Machine-learning estimates, not calculations

La (001) on top of MoB2 (01−12) / surrogate r2SCAN+rVV10 (remark: this method has passed no lab check, and failed one on pairs that react) / ideal work of separation (W_sep) 3.07 J m⁻²
Pnnm CaCl2(010) on P21/c As2Se3(010) / surrogate r2SCAN+rVV10 / separation work 0.27 J m⁻²
P6_3/mcm Ti5Si3 (10-10)/Pm-3m KZnF3 (100) interface / surrogate r2SCAN+rVV10 (remark: this method failed a lab check: work of separation) / separation work 2.44 J m⁻²
P2_13 PtAl (111)/R-3m Cs2O (0001) interface / surrogate r2SCAN+rVV10 (remark: this method failed a lab check: work of separation) / separation work 0.67 J m⁻²